According to ML-r²SCAN, Zr₁₀Co₄Ru₆Zn₆Sb₃Te (space group P1) has a shear modulus μ of 65 GPa.
At the ML-r²SCAN+rVV10 level, tin niobium selenide (SnNbSe₂) (space group P6̄m2) shows a shear modulus μ of 27.1 GPa.
According to ML-r²SCAN, Y2PdGe (space group Amm2) has a shear modulus μ of 40.4 GPa.
At the ML-r²SCAN level, BaMgRuSi2 (space group I-4m2) shows a shear modulus μ of 40.8 GPa.
At the ML-r²SCAN level, the Nb-Al compound Nb₅Al₂ (space group I4/mmm) shows a shear modulus μ of 54 GPa.
According to ML-r²SCAN, sodium hafnium oxide (Na₆Hf₂O₇) (space group C2/c) has a shear modulus μ of 47.7 GPa.
At the ML-r²SCAN level, the Mg-Ag compound MgAg₄ (space group I4/m) shows a shear modulus μ of 28.8 GPa.
At the ML-r²SCAN level, K₆Dy₅Ho₁₀Bi₂Sb (space group I4/mcm) shows a shear modulus μ of 14.3 GPa.
According to ML-r²SCAN+U, NiSc₂SbO₆ (space group R3) has a shear modulus μ of 70 GPa.
At the ML-r²SCAN+rVV10 level, the La-Al compound La₃Al₂ (space group P4/mbm) shows a shear modulus μ of 20.9 GPa.
According to ML-r²SCAN, Cs3LiPb4 (space group Cmcm) has a shear modulus μ of 5.4 GPa.
According to ML-r²SCAN, Mn₂Ni₈Au₃Sr₂Si (space group P3̄1m) has a shear modulus μ of 43.1 GPa.
According to ML-r²SCAN+rVV10, dysprosium cobalt boride (DyCoB) (space group P4/nmm) has a shear modulus μ of 68 GPa.
At the ML-r²SCAN level, YMg₁₅In₄Sn₂Au (space group C2/c) shows a shear modulus μ of 26.1 GPa.
According to ML-r²SCAN, the Y-Ir-Pd-In compound Y₃IrPdIn₃ (space group P6̄) has a shear modulus μ of 37.0 GPa.
According to ML-r²SCAN, CaZn₂Si₃As₆ (space group C2) has a shear modulus μ of 28.9 GPa.